Output of a DFT surrogate for known or invented materials.

| Compound | Symmetry | Case | Theory | Energy to exchange two nearby atoms [eV] |
|---|---|---|---|---|
| Ba$_6$Ca$_2$Zn | C2/m, no. 12 | Ba/Ca site exchange, charge: 0 | ML-r²SCAN | -0.03 |
| Sr$_2$ZnSbAs | P2$_1$/m, no. 11 | Sr/Zn site exchange, charge: 0 | ML-r²SCAN | 2.89 |
| LaNiSb$_2$ | P4/nmm, no. 129 | Ni/Sb site exchange, charge: 0 | ML-r²SCAN+rVV10 | 2.55 |
| LiCaP | Pnma, no. 62 | Li/Ca site exchange, charge: 0 | ML-r²SCAN | 1.59 |
| Fe2TiO5 | C2/m | Ti and Fe on each other's sites, charge: 0 | ML-r²SCAN+U | 0.25 |
| PdGaTe$_2$ | P2$_1$/m, no. 11 | Pd/Ga site exchange, charge: 0 | ML-r²SCAN | 1.25 |
| Co$_2$ZrIn | Fm$\bar{3}$m, no. 225 | In/Zr site exchange, charge: 0 | ML-r²SCAN | 2.01 |
| CdBiAs | P3m1, no. 156 | Cd/As site exchange, charge: 0 | ML-r²SCAN+rVV10 | 0.73 |
| Ba4Hf3O10 | I4/mmm | Ba and Hf on each other's sites, charge: 0 | ML-r²SCAN | 6.16 |
| CaSn(BO$_3$)$_2$ | R$\bar{3}$, no. 148 | Ca/Sn site exchange, charge: 0 | ML-r²SCAN | 2.74 |
| ordered Cd$_{0.5}$Zn$_{0.5}$S | I$\bar{4}$2d, no. 122 | Cd/Zn site exchange, charge: 0 | ML-r²SCAN+rVV10 | 0.03 |
| Sr$_3$Sc$_2$P$_4$ | Pnma, no. 62 | Sr/Sc site exchange, charge: 0 | ML-r²SCAN+rVV10 | 1.89 |
| Sn3ReO8 | Immm | paired Sn-on-Re and Re-on-Sn antisites, charge: 0 | ML-r²SCAN | 0.26 |
| Y$_5$Ir$_2$ | C2/c, no. 15 | Ir/Y site exchange, charge: 0 | ML-r²SCAN | 4.75 |
| Sc$_2$SnRh$_5$B$_2$ | P4/mbm, no. 127 | Sc/Sn site exchange, charge: 0 | ML-r²SCAN | 1.26 |
| La2MoO6 | P-3c1 | La and Mo on each other's sites, charge: 0 | ML-r²SCAN | 2.93 |
| BaCaSi | Pnma, no. 62 | Ca/Ba site exchange, charge: 0 | ML-r²SCAN | 0.39 |
| Pr2Cd3Sb4 | Pc | Cd and Sb on each other's sites, charge: 0 | ML-r²SCAN | 1.76 |
| Y$_4$CAsS$_2$ | I4/mmm, no. 139 | As/S site exchange, charge: 0 | ML-r²SCAN | -0.06 |
| La$_6$WO$_{12}$ | R$\bar{3}$, no. 148 | La/W site exchange, charge: 0 | ML-r²SCAN | 1.71 |
| TaMoH | P4/nmm, no. 129 | Mo/Ta site exchange, charge: 0 | ML-r²SCAN | 0.50 |
| Ag$_2$Sr$_2$O$_3$ | I4$_1$/amd, no. 141 | Ag/Sr site exchange, charge: 0 | ML-r²SCAN | 2.00 |
| Be$_2$InTaO$_6$ | Fm$\bar{3}$m, no. 225 | In/Ta site exchange, charge: 0 | ML-r²SCAN | 1.30 |
| TiGa$_3$Si$_2$ | Pmm2, no. 25 | Ga/Si site exchange, charge: 0 | ML-r²SCAN | -0.06 |